Estimates for ideal, clean interfaces

Ru(0001) on top of PtSi(100) by ML-estimated r2SCAN+rVV10 → separation work 4.06 J/m2
ScAl3(110) on top of Co2FeAl(100) by ML-estimated r2SCAN+rVV10 → separation work 4.35 J/m2
Nb3Si2(100) on top of LaZn(110) by ML-estimated r2SCAN+rVV10 → separation work 2.87 J/m2
PtIn2(110) on top of Ir2P(110) by ML-estimated r2SCAN+rVV10 → separation work 2.63 J/m2
Ir(111) on top of ZrB12(100) by ML-estimated r2SCAN+rVV10 → separation work 4.88 J/m2
Y2Ti2O7(110) on top of InP(110) by ML-estimated r2SCAN+rVV10 → separation work 0.6 J/m2
Nb2Se(001) on top of CaMg2N2(10-11) by ML-estimated r2SCAN+rVV10 (remark: this method failed a lab check: work of separation) → separation work 1.41 J/m2
AuSn4(010) on top of LaSn3(110) by ML-estimated r2SCAN+rVV10 → separation work 1.11 J/m2